Estimated by a model fitted to DFT

Crystal & Case & Method & Remark & Transition level above valence band (+3/+2) [eV] \\
\hline
monoclinic HfO$_{2}$ & nitrogen replacing oxygen next to an iron interstitial & surrogate DFT-HSE06 & shallow levels aren't counted & 1.28 \\